Estimated by a model fitted to DFT

{"formula": "3C-SiC", "case": "diffusion of interstitial Ti, +3 charge state", "xc": "ML-predicted DFT (r2SCAN)", "migration barrier [eV]": 2.82}
{"formula": "theta-Al₂O₃", "case": "complex formed by Te incorporated on the O sublattice and interstitial Ni", "xc": "estimated hybrid DFT (HSE06)", "remark": "shallow levels aren't counted", "transition level above valence band (+1/0) [eV]": 3.7}
{"formula": "A-type La₂O₃", "case": "complex formed by Hf incorporated on the La sublattice and I incorporated on the O sublattice", "xc": "ML-predicted hybrid DFT (HSE06)", "remark": "shallow levels aren't counted", "transition level below conduction band (+4/+2) [eV]": 4.5}
{"formula": "monoclinic HfO₂", "sg": "P2₁/c", "case": "complex formed by Nb incorporated on the Hf sublattice and interstitial Co", "xc": "ML-estimated hybrid DFT (HSE06)", "remark": "shallow levels aren't counted", "transition level above valence band (+3/+2) [eV]": 2.46}
{"formula": "2H-AlN", "case": "complex formed by O incorporated on the N sublattice and Se incorporated on the N sublattice", "xc": "ML-estimated hybrid DFT (HSE06)", "remark": "shallow levels aren't counted", "transition level above valence band (+2/0) [eV]": 4.29}
{"formula": "monoclinic ZrO2", "sg": "P21/c", "case": "As on O's site next to Ge on Zr's site", "xc": "surrogate hybrid DFT (HSE06)", "binding energy (positive if they attract) (As_O(+7) + Ge_Zr(0) → As_O–Ge_Zr(+7)) [eV]": 1.46}
{"formula": "alpha-quartz SiO2", "sg": "P3221", "case": "Al on Si's site next to interstitial H", "xc": "ML-predicted hybrid DFT (HSE06)", "remark": "shallow levels aren't counted", "transition level above valence band (+1/0) [eV]": 0.15}
{"formula": "wurtzite GaN", "sg": "P6₃mc", "case": "complex formed by As incorporated on the N sublattice and Y incorporated on the Ga sublattice", "xc": "ML-hybrid DFT (HSE06)", "binding energy (positive if they attract) (Fermi level at the valence band's top) [eV]": 0.01}
{"formula": "c-BN", "case": "complex formed by Zr incorporated on the B sublattice and interstitial Cl", "xc": "ML-predicted hybrid DFT (HSE06)", "binding energy (positive if they attract) (Zr_B(0) + Cl_i(-1) → Zr_B–Cl_i(-1)) [eV]": 1.77}
{"formula": "beta-Ga2O3", "sg": "C2/m", "case": "vacancy of Ga next to interstitial N", "xc": "surrogate hybrid DFT (HSE06)", "remark": "shallow levels aren't counted", "transition level above valence band (0/-1) [eV]": 2.24}